Surrogate-model predictions

the TiSi2 (111) [Fddd]/ZrN (100) interface was studied in ML-r2SCAN+rVV10, where its work of separation equals 1.73 J/m².